Neither calculated nor measured, every value below is a machine-learned model's estimate of what the named method would find. Some random noise has been added.

The estimated r2SCAN+rVV10 relaxed separation work (lower of the values for leaving the impurity on the film or on the substrate) for a layer of TiN(001) on a substrate of MnP-type PtSi(111) with 0.20 ML of Cr sandwiched between them (remark: this method has passed no lab check, and failed one on pairs that react) is about 2.7 J/m².
If you need the work of adhesion (energy per area to part the interface into relaxed surfaces, leaving the impurity where the energy is lower) for Sn(100)/niobium monoxide-type NbO(110) with Zr at a coverage of 0.44 ML between film and substrate (remark: not checked against measurements), estimated r2SCAN gives 2.5 J/m².
For reference, the estimated r2SCAN+rVV10 relaxed work of separation for the interface between Pd(111) and olivine-type BeAl2O4(100) containing a sheet density of 1.2e15 H atoms per cm² (remark: this method failed a lab check: a work of adhesion's change between two substrates) is 1.39 J/m2.
The entry for the Os(0001)/YF3(001) (β-YF3 structure) junction incorporating an amount of C equivalent to 0.57 ML (remark: this method failed a lab check: a work of adhesion's change between two substrates) records the estimated r2SCAN+rVV10 work of adhesion (energy per area to part the interface into relaxed surfaces, leaving the impurity where the energy is lower) as 0.65 J/m2.
Estimated relaxed work of separation (impurity left on the energetically preferred surface) for the Ag(001)/HfSi(111) (FeB structure) boundary decorated with S at a dose of 1.5e15 cm^-2 (remark: this method has passed no lab check, and failed one on pairs that react) (estimated r2SCAN+rVV10): 1.66 J/m2.
Turning to the Ni(001)/polar orthorhombic hafnia-type ZrO2(100) boundary decorated with 5.8e14 atoms/cm² of S (remark: not checked against measurements), the estimated r2SCAN relaxed work of separation (cost per unit area of detaching the film, with the impurity on the more favourable face) amounts to about 0.1 J/m2.
For reference, the estimated r2SCAN+rVV10 work of separation (relaxed, with the impurity staying on whichever surface gives the lower energy) for the Au(111)/FeSi-type RhSi(001) junction incorporating an amount of S equivalent to 1/4 ML (remark: this method has passed no lab check, and failed one on pairs that react) is 0.86 J/m².
Density functional theory with estimated r2SCAN+rVV10 puts the interfacial work of separation for the interface between Cu(111) and baddeleyite-type HfO2(111) containing an amount of B equivalent to 0.56 ML (remark: this method failed a lab check: a work of adhesion's change between two substrates) at about 1.09 J/m2.
For reference, the estimated r2SCAN+rVV10 separation energy per unit area (after relaxation, impurity kept on the side that minimizes the energy) for the TiN(001)/fluorite-type ThO2(111) boundary decorated with Cl impurities at 1.1e15 cm⁻² (remark: this method failed a lab check: a work of adhesion's change between two substrates) is 0.8 J/m².
Estimated r2SCAN+rVV10 puts the relaxed work of adhesion for a film of CuZn(110) on CoSi(110) (FeSi structure) with 9.2e14 F atoms per square centimetre at the interface (remark: this method has passed no lab check, and failed one on pairs that react) at 0.57 J/m2.
